TiN(001) on BiOCl(001) (matlockite structure) | ML-r²SCAN+rVV10 with HSE06 band edges | electron barrier -0.43 eV
AgLiO4Sr2 (space group P-1) | ML-r2SCAN | static dielectric constant 13.3
AcKOSe (space group Ama2) | ML-r²SCAN+rVV10 | mean electron effective mass 0.42 electron masses
SSe2Sr3 (space group Cc), aluminum at the selenium position | ML-HSE06 (remark: further charges may be stable) | transition level above valence band (+1/0) 1.69 eV